# Approximate values from a learned model for real and hypothetical materials (not simulated directly)

Within ML-r²SCAN, Pa₂Ga₄Cu₄OsRu [I4/mmm] is found to have an estimated energy band gap of 0.00 eV. Within ML-r2SCAN with HSE06 band edges, O on N's site in MgCN2 [R-3m] (remark: further charges may be stable) is found to have a (+/0) level relative to the valence band maximum of 3.02 eV. LiK₃GaAs₂S₂ [P2/m] was studied in ML-r²SCAN, where its estimated energy band gap equals 0.68 eV. Within ML-r2SCAN and r2SCAN+rVV10, NiP₂S₆ [C2] is found to have a static ε_r of 14.0. Within ML-r2SCAN+rVV10, an Ag(001) coating on Zr-ended Zr₂SnC(0001) (remark: this method failed a lab check) is found to have a work of separation of 3.14 J/m². amorphous Al79Si21 oxide was studied in ML-r²SCAN (remark: a learned potential made the glass), where its ΔE_form equals -3.07 eV per atom. Fd-3m ZnAl₂O₄(110) covered by Ima2 Ba₂In₂O₅(100) was studied in ML-r2SCAN+rVV10 with HSE06 band edges, where its band offset VBM(film) − VBM(substrate) equals 2.03 eV. Within ML-HSE06+SOC, ZnS0.1875Se0.75Te0.0625/Al0.25Ga0.75As0.625Sb0.375 on AlAs0.3125P0.6875(001) (remark: this method failed a lab check) is found to have a band offset CBM(second layer) − CBM(first layer) of 0.08 eV. Y₄PtPTe₂ [P2/m] was studied in ML-r2SCAN+rVV10, where its elastic shear modulus equals 37.6 GPa. A Gd-on-Ba substitution in Ba₃In₂P₄ [C2/c] was studied in ML-DD-RSH-CAM (remark: further charges may be stable; 4f levels left out), where its (0/-) level relative to the valence band maximum equals 1.76 eV. Ag₂HgGeTeS₃ [Cm] was studied in ML-r²SCAN, where its ε_inf equals 9.2. Within ML-r2SCAN+rVV10, RbCa₂Cl₅ [C222] is found to have an electron effective mass m* of 0.66 m0. the Fm-3m Au(111)/Pna2₁ CdP₂(100) interface was studied in ML-r2SCAN+rVV10 (remark: this method failed a lab check), where its work of separation equals 1.23 J/m². Fm-3m CsF(100) covered by P6₃/mmc GaS(0001) was studied in ML-r2SCAN+rVV10 with HSE06 band edges, where its band offset VBM(film) − VBM(substrate) equals 1.00 eV. Within ML-r²SCAN, SrNi₂B₄ [Immm] is found to have an elastic shear modulus of 109 GPa. Within ML-r²SCAN, a neutral vacant O site in Sr₂In₂O₅ [Ima2] (O-rich chemical potentials) is found to have a ΔE_f of 3.42 eV.